Rough figures, taken from calculations and perturbed at random.

With approximate r2SCAN+rVV10 with HSE06 band edges, the VBM of the bottom layer relative to the top layer for a vertical PtTeSe/PtSeTe heterostructure of monolayers (remark: this method failed a lab check: barrier for holes) is about 0.83 eV.
The predicted energy of segregation from the bulk for Ga substituting for Si on the film side of the interface between Si and amorphous Ti0.50Si0.50 (sample 2, site 5, coordinated by 6 Ti and 3 Si), using approximate r2SCAN (VASP, unrelaxed, k points: 2), is -0.4 eV.
The complex binding energy ((C_i-H_i) (q = -1) formed from C_i (q = 0) + H_i (q = -1), > 0 is attractive) that approximate DFT-HSE06 assigns to a defect pair of C at an interstitial site and H at an interstitial site in diamond cubic Si (Fd-3m) is about 2.7 eV.
For reference, the approximate PBE0 trap level Et − Ev (4−/2−) for a defect pair of a Mg dopant on a Zr site and a Sr dopant on a Zr site in m-O2Zr (remark: the host may rearrange around Mg_Zr–Sr_Zr(-2)) is about 3.0 eV.
With the approximate DFT-r2SCAN functional, the relative energy ΔE at the substitutional Ga site in the third atomic layer of GaN (main interface site taken as zero) for Cd substituting for Al or Ga at the Al0.25Ga0.75N/GaN(0001) interface (impurity sheet density 2.85×10¹⁴ cm⁻²) works out to 0.0 eV.
When diffusion of the Te_Si-v_Si complex in 4H-CSi (2- charge state) is treated with approximate DFT-HSE06, the highest TS energy among impurity hops is 2.7 eV.
At the approximate DFT-HSE06 level, the complex binding energy (neutral pair from neutral constituents, > 0 is attractive) for Cl on O's site next to Sr on Zr's site in monoclinic ZrO2 (P21/c) (remark: the host may rearrange around Sr_Zr(0)) is about 3.8 eV.
[approximate DFT-HSE06] The E_rel (As site, Al0.25Ga0.75As interior, main interface site = 0) for the Al0.25Ga0.75As/GaAs(001) heterojunction with an interfacial Sb_As defect (impurity sheet density 1.56×10¹⁴ cm⁻²) is about 0.1 eV.
Method: approximate DFT-r2SCAN; property: substitutional impurity energy on the aluminum site in the second atomic plane of Al0.25Ga0.75N, referenced to the principal interface site; structure: Be substituting for Al or Ga at the Al0.25Ga0.75N/GaN(0001) interface (impurity sheet density 2.85×10¹⁴ cm⁻²); value: about 0.0 eV.
